Surrogate-model predictions for real and hypothetical materials (not first-principles results):

Calculations on B2 O6 W1 (P42/mnm) with ML-r2SCAN+U, with HSE06's ε∞ yield a static dielectric constant ε_0 of 18.9.

Calculations on amorphous SiO2-Y2O3-TiO2-SrO (17.6 mol% Y2O3, 14.1 mol% TiO2 and 10.6 mol% SrO, balance SiO2) with an ML model of a learned potential yield a dens. of 3.57 g/cm3.

With ML-DFT-r2SCAN, we obtain for Fe3 Ni4 (Immm) (remark: without LO-TO splitting) a maximum zone-center phonon frequency (no LO-TO splitting) of 289 cm⁻¹.

Calculations on Ga2 Mo1(10-10) surface (P63/mmc) with ML-DFT-r2SCAN yield a meta-GGA (r2SCAN) adsorption energy for *O of -0.78 eV.

With ML-DFT-r2SCAN, we obtain for Ga1 Ge3 N5 (P-6) a m_h* of 1.93 m₀.

Calculations on Co4 Cu3 F15 Nb1 (R3) with ML-r2SCAN+U yield a conduction-band effective mass of 12.8 m₀.

Calculations on Ca5 N1 O7 W1 Zn1 (Cm) with ML-DFT-r2SCAN yield a conduction-band effective mass of 1.41 m₀.

With ML-r2SCAN on a learned potential's paths, we obtain for F diffusion via vacancies in F5 La1 N4 Se2 Sr3 (Cm) (ion charge: -1, path: the easiest) a migration energy ΔE_m of 0.65 eV.

Calculations on As1 Au1 F6 (Ia-3) with ML-DFT-r2SCAN yield a heat of formation of -1.79 eV/atom.

Calculations on amorphous Ge17Se61Te22 with ML-r2SCAN+rVV10 (remark: a learned potential made the glass) yield a dens. of 4.59 g/cm3.

Calculations on Fm-3m BaTe(100) on P4mm BaTiO3(210) with ML-r2SCAN+rVV10 (remark: this method failed a lab check) yield a separation work of 0.88 J/m².

Calculations on the interface between crystalline CuRu and zirconia, interfacial oxygen 7 nm⁻² with ML-DFT-r2SCAN (remark: a learned potential made the glass; this method failed a lab check) yield an eWF of 5.49 eV.

Calculations on a neutral vacancy on the S sublattice in La2 S5 Th1 (Pnma) (S-rich) with ML-DFT-r2SCAN yield an E_f of 3.90 eV.

With ML-DFT-HSE06, we obtain for a C-on-Bi substitution in Bi2 Br9 Cs3 (P-3m1) (remark: further charges may be stable) a (0/-) acceptor level above the valence band of 1.54 eV.

With ML-DFT-HSE06, we obtain for Ni1 Sb1 Sc1(100) surface (F-43m) (from the bulk band edges) an ionization potential (IP) of 3.76 eV.

With ML-DFT-r2SCAN, we obtain for an amorphous SiO2/HfO2 gate stack with 10.9×10¹⁴ cations/cm² in its 50% C–50% Lu oxide dipole layer (remark: a learned potential made the glass; this method failed a lab check; the HfO2 is largely crystalline) a threshold voltage shift ΔV_th of -0.326 V.